Machine-learning estimates, not calculations

monoclinic ZrO2 [P21/c], Ga on Zr's site next to a vacancy of Zr / ML-predicted HSE / association energy (Ga_Zr^- + V_Zr^0 -> (Ga_Zr-V_Zr)^-, energy cost of separating the pair): 0.65 eV